# Properties predicted by machine learning for known or invented materials (not first-principles results)

Ni$_{5}$PdZn$_{3}$ (space group C2/m, #12)
functional: ML-DFT (r2SCAN)
cohesive energy E$_{c}$: 3.71 eV/atom